Estimates, from a fitted model

For each compound: ML-estimated Debye θ [K]; ML-estimated heat conductivity [W m⁻¹ K⁻¹]; ML-estimated formation enthalpy [eV/atom]; ML-estimated incompressibility [GPa]
PSeF3 164, 1.63, -2.02, 9.2
VON 542, 9.5, -1.54, 119
MoH0.28O2.72 378, 3.23, -1.88, 62
Tb2CrC4 434, 4.95, -0.38, 140
Yb2O2.97S0.03 388, 5.2, -3.77, 151
Nb0.15Ta0.85N0.935 523, 40.9, -1.21, 348
Mn2Si 554, 9.2, -0.33, 153
GaSbPd (F-43m, cubic) 210, 22.6, -0.49, 93